# Neural-network predictions for real and hypothetical materials (not calculations)

[ML-r²SCAN with hybrid band edges] amorphous Ti0.6Ta0.4O1.89P0.21 on GaN (remark: a learned potential made the glass; this method failed a lab check): electron injection barrier = 1.0 eV
[ML-r²SCAN+rVV10] amorphous Si66C17N17 at 2.398 g/cm³ (remark: a learned potential made the glass): modulus of elasticity = 151 GPa
[ML-r2SCAN] Ta2O5–Ga2O3–SiO2 glass (86.5 mol% Ta2O5, 5.8 mol% Ga2O3, 7.7 mol% SiO2) (remark: a learned potential made the glass): low-frequency dielectric constant = 17
[ML-r²SCAN+rVV10] amorphous Se38P13Ta49 (remark: a learned potential made the glass): ρ = 10.2 g cm⁻³